compound & symmetry & system & functional & remark & result \\
\hline
Ti & P6₃/mmc, No. 194 & As in dilute solid solution & ML-r²SCAN & - & heat of solution ΔH_sol from the pure element -1.67 eV \\
CuNi₂O₁₀Pt₂Sm₂ & Pc, No. 7 & - & ML-r²SCAN+U & - & electron effective mass m* 7.4 m0 \\
Pt₃Sn(111) in contact with FeB-structured TiB(210) & - & - & ML-r²SCAN+rVV10 & this method failed a lab check & work of separation 3.98 J m⁻² \\
SiPCaOx glass (Si:P:Ca = 57:29:14) & - & - & ML-r²SCAN+rVV10 & a learned potential made the glass & E_form -2.84 eV atom⁻¹ \\